Estimates for ideal, clean interfaces

AlInP2(112) [zincblende (110)] grown on VFeSb(110) by ML-estimated r2SCAN+rVV10 → work of interfacial separation 2.46 J/m2
Fm-3m Pb(110) on F-43m CuI(100) by ML-estimated r2SCAN+rVV10 (remark: this method failed a lab check: work of separation) → work of interfacial separation 0.49 J/m2
rhombohedral LaAlO3(01-12) grown on OsSi(100) by ML-estimated r2SCAN+rVV10 → work of interfacial separation 1.58 J/m2
P63/mmc Zr(10-10) on R-3m MoB2(10-11) by ML-estimated r2SCAN+rVV10 → work of interfacial separation 5.06 J/m2
Pnma Ba3GeO(010) on Pa-3 FeS2(100) by ML-estimated r2SCAN+rVV10 → work of interfacial separation 1.12 J/m2
TaAs2(20-1) grown on Cu(111) by ML-estimated r2SCAN+rVV10 → work of interfacial separation 2.42 J/m2
Nb2GaC(0001) grown on ZrTe(11-20) by ML-estimated r2SCAN+rVV10 → work of interfacial separation 2.74 J/m2
CaMg2Bi2(0001) grown on NaYS2(0001) by ML-estimated r2SCAN+rVV10 → work of interfacial separation 0.58 J/m2
Pd(111) grown on BaTiF6(11-20) by ML-estimated r2SCAN+rVV10 (remark: this method failed a lab check: work of separation) → work of interfacial separation 0.46 J/m2
NbTe4(100) grown on monoclinic MoO2(010) by ML-estimated r2SCAN+rVV10 → work of interfacial separation 0.41 J/m2
Ti8C5(01-15) grown on Mg(10-10) by ML-estimated r2SCAN+rVV10 → work of interfacial separation 2.49 J/m2
Pm-3m TiTc(110) on P21/c Bi2O3(010) by ML-estimated r2SCAN+rVV10 (remark: this method failed a lab check: work of separation) → work of interfacial separation 1.63 J/m2